ML-r²SCAN gives non-crystalline Ta12.3La11.6Si10.3O59.9N5.9 (remark: a learned potential made the glass) an estimated electronic band gap taking tail states into account of 3.51 eV.
ML-HSE06 gives non-crystalline aluminum tantalum silicon oxide (Al0.43Ta0.41Si0.16O1.99) (remark: a learned potential made the glass) an estimated electronic band gap taking tail states into account of 4.89 eV.
ML-HSE06 predicts that non-crystalline magnesium silicon titanium oxide (Mg0.53Si0.38Ti0.09O1.47) (remark: a learned potential made the glass) has an estimated electronic band gap taking tail states into account of 4.68 eV.
ML-r2SCAN+D3 predicts that non-crystalline Te-Sb-Ge (20 at.% Sb and 15 at.% Ge, balance Te) (remark: a learned potential made the glass) has an estimated bandgap without tail states of 0.93 eV.
ML-r2SCAN+D3 gives amorphous Ge42As13Ga13S32 (remark: a learned potential made the glass) an estimated bandgap without tail states of 1.44 eV.
ML-HSE06 predicts that non-crystalline S-Sb-As-Si (8 at.% Sb, 7 at.% As and 5 at.% Si, balance S) (remark: a learned potential made the glass) has an estimated bandgap without tail states of 2.66 eV.
ML-HSE06 gives non-crystalline Ge33.4La2.9O49.1N14.7 (remark: a learned potential made the glass) an estimated electronic band gap taking tail states into account of 3.66 eV.
ML-r²SCAN predicts that amorphous Al48Mg30Si13Ti9 oxide (remark: a learned potential made the glass) has an estimated electronic band gap taking tail states into account of 3.39 eV.
ML-r2SCAN+D3 gives non-crystalline Si-As-Sb-Ge (26 at.% As, 24 at.% Sb and 22 at.% Ge, balance Si) (remark: a learned potential made the glass) an estimated bandgap without tail states of 1.27 eV.
ML-r²SCAN gives non-crystalline silicon scandium titanium hafnium oxide (Si0.58Sc0.28Ti0.1Hf0.04O1.86) (remark: a learned potential made the glass) an estimated electronic band gap taking tail states into account of 3.44 eV.
ML-r²SCAN predicts that amorphous Si52Ta28Sr20 oxynitride with 9% N (remark: a learned potential made the glass) has an estimated electronic band gap taking tail states into account of 3.37 eV.
ML-r2SCAN+D3 predicts that non-crystalline Se-Ge-S (19 at.% Ge and 17 at.% S, balance Se) (remark: a learned potential made the glass) has an estimated bandgap without tail states of 1.87 eV.
ML-HSE06 predicts that non-crystalline Al33.1Ta6.8O46.9N13.2 (remark: a learned potential made the glass) has an estimated electronic band gap taking tail states into account of 3.99 eV.
ML-r2SCAN+D3 predicts that amorphous As20Te28Se52 (remark: a learned potential made the glass) has an estimated bandgap without tail states of 1.28 eV.
ML-HSE06 predicts that amorphous As35Ga11Ge4S22Se28 (remark: a learned potential made the glass) has an estimated bandgap without tail states of 2.14 eV.
ML-r²SCAN gives non-crystalline Si-Ti-Y-La-O (cation ratio Si:Ti:Y:La = 77:11:10:2) (remark: a learned potential made the glass) an estimated electronic band gap taking tail states into account of 3.55 eV.
ML-r2SCAN+D3 predicts that non-crystalline Se-As-Ge-S (36 at.% As, 12 at.% Ge and 6 at.% S, balance Se) (remark: a learned potential made the glass) has an estimated bandgap without tail states of 1.69 eV.
ML-HSE06 predicts that amorphous As69Al25Ti6 oxynitride with 37% N (remark: a learned potential made the glass) has an estimated electronic band gap taking tail states into account of 3.12 eV.
ML-HSE06 gives amorphous Si93La7 oxynitride with 20% N (remark: a learned potential made the glass) an estimated electronic band gap taking tail states into account of 4.70 eV.
ML-HSE06 predicts that amorphous Si18Ge19Te63 (remark: a learned potential made the glass) has an estimated bandgap without tail states of 1.46 eV.
ML-HSE06 gives amorphous Si68Sr27Ta5 oxynitride with 24% N (remark: a learned potential made the glass) an estimated electronic band gap taking tail states into account of 4.25 eV.
ML-r2SCAN+D3 gives non-crystalline S-Ga-Si-Ge (18 at.% Ga, 9 at.% Si and 9 at.% Ge, balance S) (remark: a learned potential made the glass) an estimated bandgap without tail states of 2.34 eV.
ML-r²SCAN gives non-crystalline Si-Sr-O (cation ratio Si:Sr = 84:16) (remark: a learned potential made the glass) an estimated electronic band gap taking tail states into account of 4.38 eV.
ML-HSE06 gives non-crystalline Si-Te-S-Sb (43 at.% Te, 7 at.% S and 4 at.% Sb, balance Si) (remark: a learned potential made the glass) an estimated bandgap without tail states of 1.78 eV.
ML-r²SCAN predicts that non-crystalline (Si0.94Zr0.06)O2 (remark: a learned potential made the glass) has an estimated electronic band gap taking tail states into account of 4.92 eV.
ML-r2SCAN+D3 gives amorphous Te25As9Se66 (remark: a learned potential made the glass) an estimated bandgap without tail states of 1.24 eV.
ML-r²SCAN predicts that non-crystalline Si15Ta11Al7.3O62.6N4 (remark: a learned potential made the glass) has an estimated electronic band gap taking tail states into account of 3.28 eV.
ML-r2SCAN+D3 gives amorphous Al20Te68Se12 (remark: a learned potential made the glass) an estimated bandgap without tail states of 1.07 eV.
ML-r²SCAN predicts that amorphous Y52Al33Si9V6 oxide (remark: a learned potential made the glass) has an estimated electronic band gap taking tail states into account of 3.49 eV.
ML-HSE06 predicts that amorphous Si50Mg40Al10 oxide (remark: a learned potential made the glass) has an estimated electronic band gap taking tail states into account of 5.41 eV.
ML-r2SCAN+D3 predicts that amorphous Sb13Te64Se23 (remark: a learned potential made the glass) has an estimated bandgap without tail states of 0.90 eV.
ML-r2SCAN+D3 predicts that amorphous Ga14As12Sb14Te18S42 (remark: a learned potential made the glass) has an estimated bandgap without tail states of 1.42 eV.